Within ML-DFT-r2SCAN, Sn4Ga2Ti6La9Ge3 in Amm2, #38 is found to have a K of 64 GPa. GdLiTe2 in R-3m, #166 was studied in ML-r²SCAN+rVV10, where its c-axis hole effective mass equals 0.44 m_0.